Machine-learning estimates, not calculations

formula & method & remark & work of separation [J/m²] \\
\hline
FeSi (100) on top of ZnCl$_2$ (010) & ML-r2SCAN+rVV10 & - & 1.3 \\
NiMnSb (110) on top of Cr$_3$C$_2$ (101) & ML-r2SCAN+rVV10 & - & 3.1 \\
HfSiO$_4$ (101) covered by K (110) & ML-r2SCAN+rVV10 & this method failed a lab check: a work of adhesion's change between two substrates & 0.9 \\
C2/m CoGe(100) on P2/c ScNbO4(110) & ML-r2SCAN+rVV10 & this method failed a lab check: work of separation & 1.1 \\